Surrogate-model predictions

Compound; Functional; Remark; Result
cubic Fe3O4(110)/spinel ZnRh2O4(110); ML-r2SCAN+rVV10; this method failed a lab check: work of separation; work per unit area to separate the interface into two free surfaces 2.54 J m-2
orthorhombic RuAs2(101)/cubic NaF(100); ML-r2SCAN+rVV10; -; work per unit area to separate the interface into two free surfaces 0.42 J m-2
V(110) on CaWO4(112) (scheelite structure); ML-r2SCAN+rVV10; this method failed a lab check: a work of adhesion's change between two substrates; reversible work per unit area to separate the interface into two free surfaces 1.75 J m-2
β-W(100)/hexagonal LaCu2(0001); ML-r2SCAN+rVV10; -; work per unit area to separate the interface into two free surfaces 4.03 J m-2
orthorhombic ScSi(010)/cubic MnSe(100); ML-r2SCAN+rVV10; this method failed a lab check: work of separation; work per unit area to separate the interface into two free surfaces 1.87 J m-2
Ca(111) deposited on BaWO4(101); ML-r2SCAN+rVV10; this method failed a lab check: a work of adhesion's change between two substrates; reversible work per unit area to separate the interface into two free surfaces 0.77 J m-2
cubic antiperovskite Ca3PN(110)/cubic LaAlO3(110); ML-r2SCAN+rVV10; -; work per unit area to separate the interface into two free surfaces 0.94 J m-2
cubic SrHg(100)/rhombohedral Ba3As2O8(01-12); ML-r2SCAN+rVV10; this method failed a lab check: work of separation; work per unit area to separate the interface into two free surfaces 0.86 J m-2
Ti(0001) on YSi(010) (CrB structure); ML-r2SCAN+rVV10; this method has passed no lab check, and failed one on pairs that react; reversible work per unit area to separate the interface into two free surfaces 2.46 J m-2
fcc Au(100)/cubic InAs(110); ML-r2SCAN+rVV10; this method failed a lab check: work of separation; work per unit area to separate the interface into two free surfaces 1.44 J m-2
rhombohedral RbTbS2(10-14)/monoclinic HfZrO4(10-2) [ferroelectric hafnia (210)]; ML-r2SCAN+rVV10; -; work per unit area to separate the interface into two free surfaces 1.14 J m-2
K(110) deposited on Ca-terminated CaSnO3(010); ML-r2SCAN+rVV10; this method failed a lab check: a work of adhesion's change between two substrates; reversible work per unit area to separate the interface into two free surfaces 0.5 J m-2
cubic CoGa(110)/cubic LaSn3(100); ML-r2SCAN+rVV10; -; work per unit area to separate the interface into two free surfaces 2.05 J m-2
Pm-3n Nb3Sn(110) on Fm-3m Ca(100); ML-r2SCAN+rVV10; -; work per unit area to separate the interface into two free surfaces 1.99 J m-2
hexagonal YGa2(10-11)/tetragonal Pd4Se(110); ML-r2SCAN+rVV10; -; work per unit area to separate the interface into two free surfaces 3.6 J m-2
hexagonal Zn(0001)/cubic SrMg(111); ML-r2SCAN+rVV10; -; work per unit area to separate the interface into two free surfaces 1.49 J m-2
tetragonal CuGaTe2(103)/cubic FeSi(110); ML-r2SCAN+rVV10; -; work per unit area to separate the interface into two free surfaces 1.6 J m-2
rhombohedral PdCoO2(01-15)/tetragonal Nb5Se4(100); ML-r2SCAN+rVV10; -; work per unit area to separate the interface into two free surfaces 1.4 J m-2
hexagonal WSe2(0001)/fluorite ThO2(111); ML-r2SCAN+rVV10; -; work per unit area to separate the interface into two free surfaces 0.41 J m-2
fcc Cu(111)/hexagonal Zr(10-10); ML-r2SCAN+rVV10; -; work per unit area to separate the interface into two free surfaces 3.51 J m-2
tetragonal BaTiO3(110)/tetragonal Cu2ZnGeSe4(001); ML-r2SCAN+rVV10; -; work per unit area to separate the interface into two free surfaces 0.69 J m-2
P63/mmc Tl(10-11) on Pnnm OsSb2(110); ML-r2SCAN+rVV10; this method failed a lab check: work of separation; work per unit area to separate the interface into two free surfaces 1.04 J m-2
fcc Pt(100)/cubic NaF(100); ML-r2SCAN+rVV10; this method failed a lab check: work of separation; work per unit area to separate the interface into two free surfaces 0.43 J m-2
fcc Co(110)/fcc Pb(100); ML-r2SCAN+rVV10; -; work per unit area to separate the interface into two free surfaces 2.38 J m-2
CsCl-type PrCd(111)/cubic KMgF3(100); ML-r2SCAN+rVV10; this method failed a lab check: work of separation; work per unit area to separate the interface into two free surfaces 0.72 J m-2
tetragonal Hf3Si2(110)/tetragonal Ta5Si3(101); ML-r2SCAN+rVV10; -; work per unit area to separate the interface into two free surfaces 4.54 J m-2
cubic DyH2(110)/cubic LaMg(100); ML-r2SCAN+rVV10; -; work per unit area to separate the interface into two free surfaces 1.4 J m-2
rhombohedral PdCoO2(0001)/rhombohedral IrF3(10-14); ML-r2SCAN+rVV10; this method failed a lab check: work of separation; work per unit area to separate the interface into two free surfaces 3.07 J m-2
perovskite PrScO3(101)/tetragonal Ca2ZnN2(001); ML-r2SCAN+rVV10; -; work per unit area to separate the interface into two free surfaces 1.32 J m-2
P-6m2 WC(11-20) on P4/mbm Nb3Si2(111); ML-r2SCAN+rVV10; -; work per unit area to separate the interface into two free surfaces 4.58 J m-2
tetragonal MnPd(001)/cubic CoSi2(110); ML-r2SCAN+rVV10; -; work per unit area to separate the interface into two free surfaces 3.51 J m-2
orthorhombic Pt2Ge3(001)/hexagonal Ho(10-10); ML-r2SCAN+rVV10; -; work per unit area to separate the interface into two free surfaces 3.41 J m-2